Estimates, from a fitted model

Columns: ML-estimated C_12 [GPa]; ML-estimated incompressibility [GPa]; ML-estimated highest zone-centre phonon frequency [THz]
Au0.04Cu0.96 is 123 145 7.73
CsKF2 is 14.8 28.5 5.78
CePr2MgGe3 is 36.4 69 7.71
Sb2.8Zr2.2Sn3 is 63 79 6.22
H0.5Rh0.5 is 181 224 21.1
Mn2.43Fe0.47Ca0.114Ba0.006Al1.98Si3O12 is 110 178 30.3
TeOCl4 is 7.1 9.8 24.2
Y2MnO4 (Fd-3m) is 117 144 18.7